Machine-learning estimates (not calculations):

* tetragonal AlNiTa4 [I422, No. 97]: ML-r²SCAN Debye temperature 364 K
* Y14GaFeCu7Ir7 [Amm2]: ML-r²SCAN Debye temperature 248 K
* tetragonal Cu6Pd5Pt8Zn7 [P4/mmm, No. 123]: ML-r²SCAN Debye temperature 289 K
* orthorhombic Co3Ge9Li3Lu [Cmcm, No. 63]: ML-r²SCAN Debye temperature 388 K